# Output of a DFT surrogate for materials that may not exist (not simulated directly)

When the 4H-SiC/a-SrHfO₃ interface is calculated with ML-r2SCAN with hybrid band edges (remark: a learned potential made the glass; this method failed a lab check), the conduction-band edge of SrHfO₃ above that of 4H-SiC is 0.20 eV. When a (401)-oriented monoclinic Ga₂MnF₆ surface (C2/c) (from the bulk band edges) is calculated with ML-r2SCAN+U, the IP is 7.49 eV. When Zn₃P₂(001) covered by LaSe(100) is calculated with ML-r2SCAN+rVV10 (remark: this method failed a lab check), the work of separation is 1.13 J m-2. We ran ML-r2SCAN with HSE06's shift on amorphous Sb45Ga20Te35 (remark: a learned potential made the glass; this method failed a lab check) and found that its estimated Eg (Tauc) is 0.42 eV. We ran ML-r2SCAN+rVV10 with HSE06 band edges on I4122 CdAs2(110) on Fm-3m Rb2Te(111) and found that its valence-band edge of CdAs₂ above that of Rb₂Te is 0.82 eV. We ran ML-r2SCAN with HSE06's shift on amorphous Fe66Bi34 oxide (remark: a learned potential made the glass; this method failed a lab check) and found that its estimated Eg (Tauc) is 3.48 eV. When K₂O(110) deposited on cubic HfO₂(111) is calculated with ML-r2SCAN+rVV10 with HSE06 band edges, the valence-band edge of K₂O above that of HfO₂ is 1.60 eV. We ran ML-DFT-r2SCAN on a (116)-oriented tetragonal MnMoLaSi₂ surface (I4̄m2) and found that its work function φ is 3.62 eV. When tetragonal IrRhVTi (I4̄m2) is calculated with ML-DFT-r2SCAN, the plasma frequency ωp is 4.10 eV. We ran ML-r2SCAN+rVV10 with HSE06 band edges on P63mc CdSe(0001)A on Immm K2PtS2(011), fit 2 and found that its valence-band edge of CdSe above that of K₂PtS₂ is -0.36 eV. We ran ML-DFT-r2SCAN on the (11-20) surface of ScInSeS (R3m) (from the bulk band edges) and found that its IP is 4.18 eV. When 68.4Sc₂O₃·29.1SiO₂·2.6Al₂O₃ glass is calculated with ML-DFT-r2SCAN (remark: a learned potential made the glass), the estimated Eg (with band tails) is 4.14 eV. We ran ML-DFT-HSE06 on Si₅As₁₄Te₁₄Se₆₇ glass (remark: a learned potential made the glass) and found that its estimated bandgap without tail states is 1.93 eV. We ran ML-r2SCAN+rVV10 on PbZrO₃(100) covered by Cu(100), coincidence cell 3 (remark: this method failed a lab check) and found that its work of separation is 0.86 J m-2. We ran ML-r2SCAN with HSE06 band edges on an Al_Sn center in orthorhombic SnSrO₃ (Pnma) (growth conditions most conducive to defect formation) (remark: further charges may be stable) and found that its formation energy for EF in the middle of the band gap is 1.08 eV. We ran ML-DFT-r2SCAN on 73B₂O₃·27Nb₂O₅ glass (remark: a learned potential made the glass) and found that its zero-frequency dielectric constant is 7.5.